Learned estimates of DFT results (not simulated directly).

Crystal  Space group  System  Theory  Remark  Result
Fm-3m Na2Te(111) on I-42d CuPN2(101)  -  -  ML-r2SCAN+rVV10 with HSE06 band edges  -  ΔE<sub>v</sub> (film relative to the substrate) 0.19 eV
Pr<sub>2</sub>NiTiO<sub>6</sub>  P2<sub>1</sub>/c  -  ML-r2SCAN+U  without LO-TO splitting  top zone-centre optical mode 697 cm⁻¹
LaAg(SO<sub>4</sub>)<sub>2</sub>  P-1  nitrogen substitutional on oxygen  ML-r2SCAN with HSE06 band edges  further charges may be stable  acceptor ionization energy (−/0) 1.96 eV
Pb3SeI3F  P21/m  (10-1) surface, from the bulk band edges  ML-r2SCAN+rVV10  -  ionization potential 5.96 eV
CsDyMgTe<sub>3</sub>  Cmcm  -  ML-HSE  -  electronic contribution to the dielectric constant 5.41
Li₂CeF₆  P3̄1m, trigonal  -  ML-HSE  -  estimated bandgap energy 5.03 eV
film of YIr on 4H-SiC(000-1)  -  -  ML-r2SCAN with HSE06 band edges  this method failed a lab check  electron injection barrier 1.80 eV
Ba6CaNi2W3O18  P1  -  ML-r²SCAN  -  formation energy from the elements -2.77 eV/atom